Estimated by a model fitted to DFT

At the ML-estimated HSE06 level, Li on Hf's site next to interstitial vanadium (V, which isn't a vacancy) in HfO2 (Pca21) (remark: shallow levels aren't counted) shows an ε(0/-) − Ev of 3.54 eV.